Predictions of a model fitted to DFT for materials that may not exist.

ML-r²SCAN+rVV10 gives glassy 47.5ZnO-42ZrO$_2$-10.5Al$_2$O$_3$ (mol%) (remark: a learned potential made the glass) a density of 5.1 g/cm³.

ML-r2SCAN meta-GGA predicts that a (101)-oriented Sr$_4$ZrAs$_3$O$_{12}$ surface [P4/mmm] has a surface energy of 0.6 J/m².

ML-r²SCAN+U gives W(PO4)F [C2/c] (remark: without LO-TO splitting) a top optical phonon of 1160 cm⁻¹.

ML-r2SCAN meta-GGA predicts that the a-SiO$_2$/a-HfO$_2$ interface with Gd–La oxide interlayer (cation ratio 50:50) (remark: a learned potential made the glass; this method failed a lab check; the HfO2 is largely crystalline) has a threshold shift of -0.56 V.

ML-r2SCAN meta-GGA gives MgNi$_3$Si$_2$ [P6$_3$/mmc] a resistivity at 300 K of 9 μΩ cm.

ML-r2SCAN meta-GGA predicts that Zn$_5$Se$_4$S [I$\bar{4}$] has an electronic permittivity by r2SCAN of 6.2.

ML-r2SCAN meta-GGA gives La$_2$GeO$_4$(CO$_3$) [P$\bar{1}$] (remark: without LO-TO splitting) a top optical phonon of 1433 cm⁻¹.

ML-r²SCAN+rVV10 predicts that Sr$_2$SnSe$_3$ [P$\bar{3}$m1] (for T = 300 K) has an isotopically pure lattice thermal conductivity of 1.5 W/(m K).

ML-r²SCAN+rVV10 gives C$_{10}$H$_{10}$F$_3$NO$_7$ [P$\bar{1}$] a mean electron mass of 10 electron masses.

ML-r2SCAN meta-GGA gives Sc$_2$AuAlC [P4/mmm] a plasma frequency of 3.9 eV.

ML-r²SCAN+rVV10 predicts that glassy Ge$_{47}$Sb$_{13}$Te$_{40}$ (remark: a learned potential made the glass) has a formation energy of 0.1 eV/atom.

ML-r2SCAN meta-GGA predicts that a solid solution of hydrogen in nickel at a temperature of 700 K has a free energy of segregation to grain boundaries of -0.3 eV.